Compound & Space group & Case & Method & Remark & Result \\
\hline
Sc$_4$IrPd$_2$Pt & P$\bar{3}$m1 & - & ML-r²SCAN & - & heat of formation -1.0 eV atom⁻¹ \\
Sr2ZrO4 & P21/c & O vacancy & ML-HSE06 & further charges may be stable & (+/0) level relative to the valence band maximum 4.2 eV \\
ordered Hg$_{0.2}$Cd$_{0.8}$S & R3m & - & ML-r²SCAN and r²SCAN+rVV10 & - & ε(0) 11 \\
a-Y$_{0.66}$B$_{0.18}$Sr$_{0.16}$O$_{1.42}$ & - & - & ML-r²SCAN+rVV10 & a learned potential made the glass & Young's modulus (Y) 91 GPa \\